ZrGe2 on AlGaAs2(001) by ML-r²SCAN with HSE06 band edges (remark: this method failed a lab check) => Schottky barrier to the conduction band 0.89 eV
BiLa2S5 (Imm2) by ML-r²SCAN+rVV10 => predicted band-gap energy 0.38 eV
a-Sr-Al-Ga-O (cation ratio Sr:Al:Ga = 46:44:10) by ML-r2SCAN (remark: a learned potential made the glass) => energy of formation -3.07 eV atom⁻¹
monoclinic AlCuHgSe₃ (P2₁) by ML-HSE06 => static k value 12.2
P6₃/mmc SrAgP (0001)/Pm3̄m SrTiO₃ (100) interface, lattice match 2 by ML-r²SCAN+rVV10 (remark: this method failed a lab check) => work of separation W_sep 1.23 J m⁻²
Hf impurity in Ti at T = 850 K by ML-r2SCAN => segregation free energy at grain boundaries (ΔF_seg) -0.14 eV
K6Na3AlSb4 (P63/mmc), (10-12) surface, from the bulk band edges by ML-r²SCAN+rVV10 => ionization potential (IP) 2.77 eV
orthorhombic InGa₂N₃ (Imm2), N-on-In antisite defect (N_In) by ML-HSE06 (remark: further charges may be stable) => E(-1/0) - E_VBM 1.90 eV